compound, symmetry, system, functional, r2SCAN-calculated hydrogen adsorption energy ΔE_H [eV]
monoclinic NaO6Si2Ti, C2/c, (010) surface plane, ML-r²SCAN, -0.19